Estimates for ideal, clean interfaces

compound	method	remark	work of separation [J/m^2]
Cu2MgSiS4(010) with an Al(111) overlayer	surrogate r2SCAN+rVV10	this method failed a lab check: work of separation	0.72
K2SO4(100) with a PdCoO2(0001) overlayer	surrogate r2SCAN+rVV10	this method failed a lab check: work of separation	0.54